| formula | space group | theory | valence-band density-of-states effective mass [m_0] |
|---|---|---|---|
| Cs$_3$Ge$_2$Br$_7$ | I4/mmm, no. 139 | ML-r2SCAN+rVV10 | 0.5 |
| MgMn$_5$O$_8$ | C2/m, no. 12 | ML-r2SCAN+U | 4 |
| Sr$_2$MgO$_2$F$_2$ | I4/mmm, no. 139 | ML-r2SCAN | 3.2 |
| Ba$_3$Nb$_2$FeCoO$_{11}$ | Cmc2$_1$, no. 36 | ML-r2SCAN+U | 6 |
| Ti$_2$V$_5$O$_{15}$ | Pc, no. 7 | ML-r2SCAN | 7 |
| RbBrCl$_2$ | R$\bar{3}$m, no. 166 | ML-r2SCAN+rVV10 | 5 |
| KSn$_2$(PO$_4$)$_3$ | R$\bar{3}$c, no. 167 | ML-r2SCAN | 3.8 |
| CdScNpO$_6$ | P$\bar{3}$1c, no. 163 | ML-r2SCAN | 5 |
| Cs4CeHoBi3S10 | P21/c | ML-r2SCAN+rVV10 | 2.0 |
| NaSnF5 | C2/c | ML-r2SCAN | 13 |
| Zr$_2$Au$_2$InAs | I$\bar{4}$2d, no. 122 | ML-r2SCAN | 3.1 |
| K$_9$Ga$_{25}$As$_{20}$ | P$\bar{4}$3m, no. 215 | ML-r2SCAN+rVV10 | 2.1 |
| K$_7$Ta$_4$SbI$_4$N$_2$Cl$_{20}$ | P$\bar{1}$, no. 2 | ML-r2SCAN+rVV10 | 6 |
| CsRuS$_2$ | C2/c, no. 15 | ML-r2SCAN+rVV10 | 4 |
| Rb2TeI2Cl4 | I4/m | ML-r2SCAN+rVV10 | 2.5 |
| RbAg$_3$SeS | C2/m, no. 12 | ML-r2SCAN | 1.5 |
| AgIn3Sb2S2 | P-4m2 | ML-HSE06+SOC | 0.6 |
| Ra$_2$CrPaO$_6$ | Fm$\bar{3}$m, no. 225 | ML-r2SCAN+U | 9 |
| AuSiTe2 | Cc | ML-r2SCAN | 1.3 |
| SrSiH$_5$ | Pbcm, no. 57 | ML-r2SCAN | 1.7 |
| KSrMnCl$_6$ | C2/c, no. 15 | ML-r2SCAN+U+rVV10 | 7 |
| Rb$_2$In$_4$Se$_7$ | Cmcm, no. 63 | ML-r2SCAN+rVV10 | 2.8 |
| CuSc$_3$O$_5$ | C2/m, no. 12 | ML-r2SCAN | 9 |
| Li$_2$La$_2$Pt$_3$O$_{10}$ | I4/mmm, no. 139 | ML-r2SCAN | 5 |